Ni2V8O15 (nickel vanadium oxide) (space group No. 15), (1 1 -1) facet / ML-r²SCAN / tensile surface stress averaged over directions 0.38 N/m